Rough figures, taken from calculations and perturbed at random

4H-SiC, Mg at a Si site by approximate HSE06 => depth of the 0/-1 level below the CBM 2.41 eV
silicon, first-neighbour pair formed by an interstitial O atom and Zn at a site normally held by Si by approximate HSE06 => -1/-2 level below the conduction band minimum 0.22 eV
alpha-Al2O3, C at an O site next to an extra, interstitial Cu atom by approximate HSE06 (remark: C_O–Cu_i(+7) may not be converged; C_O–Cu_i(+5) can rearrange into a lower defect; C_O–Cu_i(+5) may not be converged; the host may rearrange around C_O–Cu_i(+5); the host may rearrange around C_O–Cu_i(+7); a level of C_O–Cu_i may be missing) => +7/+5 transition level relative to the CBM (downward) 7.33 eV